# ML estimates (not simulated directly)

Calculations on orthorhombic intermetallic SrYRh2Ga2 [Pmc21] with ML-DFT-r2SCAN yield an interband ε2 (1.5 eV) of 22.3.
Calculations on triclinic In2Zr2(Se2)(P2Se6)Se4 [P-1] with ML-DFT-r2SCAN yield a net moment of 0.000 μB per atom.
With ML-DFT-r2SCAN, we obtain for tetragonal intermetallic Ni5Pt2Ru [I4/mmm] an interband ε2 (1.5 eV) of 36.1.
Calculations on F2IrNb2 [R-3m] with ML-DFT-r2SCAN yield a resistivity times mean free path along worst axis of 151 ×10⁻¹⁶ Ω m².
Calculations on monoclinic C2H6ClAgN [P21/c] with ML-r²SCAN+rVV10 yield a hydrostatic bulk modulus of 20 GPa.
With ML-DFT-r2SCAN, we obtain for tetragonal intermetallic Fe2Mg9In [P4/mmm] a longitudinal sound speed of 5.41 km/s.
With ML-DFT-r2SCAN, we obtain for cubic intermetallic SrTaMo4 [F-43m] a lowest plasmon of 11.2 eV.
Calculations on trigonal Ra3Ga2Ge4O14 [P321] with ML-DFT-r2SCAN yield a mean phonon frequency of 356 cm-1.